{"formula": "a-(TiO2)0.73(SiO2)0.27", "xc": "ML-r²SCAN+rVV10", "remark": "a learned potential made the glass", "elastic modulus (E) [GPa]": 95}
{"formula": "In0.8125Al0.1875As/Al0.5625Ga0.4375As0.375Sb0.625 heterostructure, strained to AlAs0.4375Sb0.5625 (001)", "xc": "ML-HSE06 with spin–orbit coupling", "remark": "this method failed a lab check", "valence-band offset (first layer minus the second layer) [eV]": -0.3}